amorphous 67.5SiO2-19.9Li2O-12.6Y2O3 (mol%) by ML-r2SCAN meta-GGA (remark: a learned potential made the glass) -> static dielectric constant 8
amorphous Si0.7Ca0.18Zr0.12O1.56N0.173 by ML-r2SCAN meta-GGA (remark: a learned potential made the glass) -> static dielectric constant 7.5
amorphous 80SnO2·13ZnO·7GeO2 by ML-r2SCAN meta-GGA (remark: a learned potential made the glass) -> static dielectric constant 14
amorphous 38.2Ta2O5-52.9HfO2-8.8Al2O3 (mol%) by ML-r2SCAN meta-GGA (remark: a learned potential made the glass) -> static dielectric constant 17
amorphous 58.2TeO2-21.3Al2O3-20.6Nb2O5 (mol%) by ML-r2SCAN meta-GGA (remark: a learned potential made the glass) -> static dielectric constant 16
amorphous Hf61Ta32Al7 oxide by ML-r2SCAN meta-GGA (remark: a learned potential made the glass) -> static dielectric constant 18
amorphous As44Sb12Se44 by ML-r2SCAN meta-GGA (remark: a learned potential made the glass) -> static dielectric constant 15
amorphous As3Te93Se4 by ML-r2SCAN meta-GGA (remark: a learned potential made the glass) -> static dielectric constant 38
amorphous 44.2ZnO-17.8Ga2O3-33.1WO3-4.9In2O3 (mol%) by ML-r2SCAN meta-GGA (remark: a learned potential made the glass) -> static dielectric constant 12
amorphous 70.6TiO2-7In2O3-12.8SiO2-9.6ZnO (mol%) by ML-r2SCAN meta-GGA (remark: a learned potential made the glass) -> static dielectric constant 22
amorphous 58.9SiO2-24.2CaO-11.6TiO2-5.3Li2O (mol%) by ML-r2SCAN meta-GGA (remark: a learned potential made the glass) -> static dielectric constant 8
amorphous 51TeO2·43TiO2·6ZrO2 by ML-r2SCAN meta-GGA (remark: a learned potential made the glass) -> static dielectric constant 24